Estimated by a model fitted to DFT

Task: estimate the surrogate r2SCAN+rVV10 result for a Hf3Te2(001) (I4/mmm)/LaTe(100) (Fm-3m) stack.
Answer: W_sep 0.62 J/m²

Task: estimate the surrogate r2SCAN+rVV10 result for a Zr5Si3(10-10) (P6_3/mcm)/Cr5B3(101) (I4/mcm) stack.
Answer: W_sep 4.64 J/m²

Task: estimate the surrogate r2SCAN+rVV10 result for a Ru(10-11) (P6_3/mmc)/NiMnSb(111) (F-43m) stack.
Answer: W_sep 4.27 J/m²

Q: What does surrogate r2SCAN+rVV10 give for a TmTl(100) (Pm-3m)/YScO3(100) (Pnma) stack (remark: this method failed a lab check: work of separation)?
A: The W_sep is 2.02 J/m².

Task: estimate the surrogate r2SCAN+rVV10 result for Cmcm TiSi2(010) on Fm-3m HgF2(111) (remark: this method failed a lab check: work of separation).
Answer: W_sep 3.21 J/m²

Task: estimate the surrogate r2SCAN+rVV10 result for a Pd3Sn(111) (Pm-3m)/LuPd(110) (Pm-3m) stack.
Answer: W_sep 3.08 J/m²

Task: estimate the surrogate r2SCAN+rVV10 result for a TaAs2(10-1) (C2/m)/Ta3B2(110) (P4/mbm) stack.
Answer: W_sep 3.92 J/m²

Task: estimate the surrogate r2SCAN+rVV10 result for a MgB2(10-11) (P6/mmm)/OsAl2(001) (I4/mmm) stack (remark: this method failed a lab check: work of separation).
Answer: W_sep 2.32 J/m²

Task: estimate the surrogate r2SCAN+rVV10 result for a SiTe2(0001) (P-3m1)/WSi2(101) (I4/mmm) stack.
Answer: W_sep 1.11 J/m²

Q: What does surrogate r2SCAN+rVV10 give for a TaN(10-10) (P-62m)/LaGa2(10-11) (P6/mmm) stack?
A: The W_sep is 2.75 J/m².

Task: estimate the surrogate r2SCAN+rVV10 result for Y(0001) deposited on WB(112) (remark: this method has passed no lab check, and failed one on pairs that react).
Answer: W_sep 3.69 J/m²

Q: What does surrogate r2SCAN+rVV10 give for a Nb3Si2(110) (P4/mbm)/La10Si8O3(10-10) (P6/mmm) stack?
A: The W_sep is 2.98 J/m².